Formula  Functional  Segregation free energy at grain boundaries (ΔF<sub>seg</sub>) [eV]
Tl in Al at 650 K  ML-r²SCAN  -0.75
Se in Pd at 600 K  ML-r²SCAN  -0.73
Cd solute in Ni at 400 K  ML-r²SCAN  -0.75
Ca in Ti at 500 K  ML-r²SCAN  -0.34
Tc in Pt at 600 K  ML-r²SCAN  0.01
Ca in Rh at 600 K  ML-r²SCAN  -1.22
Au in Ru at 650 K  ML-r²SCAN  -0.70
P solute in Cu at 900 K  ML-r²SCAN  -0.83
F solute in Cu at 550 K  ML-r²SCAN  -0.96
Fe solute in Ag at 900 K  ML-r²SCAN  -0.10
Y in Cu at 650 K  ML-r²SCAN  -1.43
Sr in Mo at 400 K  ML-r²SCAN  -2.23
Ba solute in Au at 600 K  ML-r²SCAN  -1.63
Zr solute in Ru at 600 K  ML-r²SCAN  -0.64
Tc in Ta at 700 K  ML-r²SCAN  -0.18
Ba solute in Co at 550 K  ML-r²SCAN  -2.21
Ca in Ru at 500 K  ML-r²SCAN  -1.18
Be solute in Pt at 800 K  ML-r²SCAN  -0.37
K in Pt at 500 K  ML-r²SCAN  -1.33
N in Ta at 500 K  ML-r²SCAN  -1.33
Mo solute in Ir at 650 K  ML-r²SCAN  -0.15
F in Ir at 800 K  ML-r²SCAN  -1.48
Re solute in Pt at 700 K  ML-r²SCAN  0.00
Mn in Co at 550 K  ML-r²SCAN  -0.25
Ba solute in W at 800 K  ML-r²SCAN  -3.06
Sb solute in Ni at 550 K  ML-r²SCAN  -0.74
Mn solute in W at 550 K  ML-r²SCAN  -0.66
P in Co at 500 K  ML-r²SCAN  -0.89
Cr solute in hcp Co at 400 K  ML-r²SCAN  -0.19
F solute in Rh at 600 K  ML-r²SCAN  -1.39
Pd solute in Ir at 750 K  ML-r²SCAN  -0.33